Formula  Functional  Remark  Electron barrier height [eV]
V5Si3 on 3C-SiC(110)  ML-r2SCAN with HSE06 band edges  this method failed a lab check  0.45